Machine-learning estimates, not calculations

| crystal | symmetry | case | functional | migration barrier [eV] |
|---|---|---|---|---|
| hexagonal boron nitride | P6_3/mmc | Co diffusing interstitially, q=+3 | surrogate DFT (r2SCAN) | 0.63 |
| GaAs | F-43m | Bi migration by the interstitial mechanism, zinc-blende, charge -1 | ML-predicted DFT (r2SCAN) | 1.06 |
| tetragonal zirconia | P4_2/nmc | C diffusing interstitially, q=0 | ML-DFT (r2SCAN) | 1.64 |
| Ta | Im-3m | Cd migration by the vacancy mechanism, bcc, on Ta's site, paired with a vacancy of Ta | ML-estimated DFT (r2SCAN) | 1.04 |
| C54 titanium disilicide | Fddd | diffusion of Si-site Li via Si vacancies | ML-DFT (r2SCAN) | 1.16 |
| polar orthorhombic hafnium oxide | Pca2_1 | Al diffusing interstitially, q=-1 | ML-hybrid DFT (HSE06) | 1.52 |
| bcc niobium | Im-3m | diffusion of Nb-site Ru via Nb vacancies | ML-estimated DFT (r2SCAN) | 1.57 |
| 4H-silicon carbide | P6_3mc | diffusion of C-site Au via C vacancies, q=+1 | estimated hybrid DFT (HSE06) | 4.23 |
| orthorhombic disilicon dinitride oxide | Cmc2_1 | W diffusing interstitially, q=0 | ML-hybrid DFT (HSE06) | 1.05 |
| diamond-cubic silicon | Fd-3m | Ag diffusing interstitially, q=+2 | ML-hybrid DFT (HSE06) | 0.53 |
| fluorite-type calcium fluoride | Fm-3m | Pt diffusing interstitially, q=0 | estimated DFT (r2SCAN) | 1.06 |
| zinc blende ZnS | F-43m | Ga diffusing interstitially, q=+1 | surrogate DFT (r2SCAN) | 1.01 |
| cuprite cuprous oxide | Pn-3m | Ag diffusing interstitially, q=+1 | ML-DFT (r2SCAN) | 0.42 |
| C | Fd-3m | Si migration by the interstitial mechanism, diamond-cubic, charge -1 | surrogate DFT (r2SCAN) | 3.55 |
| bixbyite indium oxide | Ia-3 | diffusion of In-site Mo via In vacancies, q=-3 | estimated hybrid DFT (HSE06) | 2.71 |
| Al2O3 | C2/m | As migration by the vacancy mechanism, θ-phase, on Al's site, paired with a vacancy of Al, charge -1 | surrogate hybrid DFT (HSE06) | 3.36 |
| ZnO | P63mc | Y migration by the vacancy mechanism, wurtzite, on Zn's site, paired with a vacancy of Zn, charge -1 | surrogate DFT (r2SCAN) | 1.28 |
| zinc blende ZnTe | F-43m | Mo diffusing interstitially, q=+2 | estimated DFT (r2SCAN) | 0.99 |
| MgO | Fm-3m | Cl migration by the interstitial mechanism, rock-salt, charge -1 | ML-DFT (r2SCAN) | 1.45 |
| HfSiO4 | I41/amd | Ar migration by the interstitial mechanism, zircon-type, charge 0 | ML-estimated DFT (r2SCAN) | 0.15 |
| Y3Al5O12 | Ia-3d | Ru migration by the interstitial mechanism, garnet, charge +1 | surrogate DFT (r2SCAN) | 1.02 |
| zircon-type ZrSiO4 | I4_1/amd | diffusion of O-site As via O vacancies, q=+3 | ML-predicted hybrid DFT (HSE06) | 2.64 |
| fcc iridium | Fm-3m | diffusion of Ir-site Se via Ir vacancies | estimated DFT (r2SCAN) | 2.06 |
| rock salt titanium carbide | Fm-3m | diffusion of Ti-site Ni via Ti vacancies | ML-DFT (r2SCAN) | 4.61 |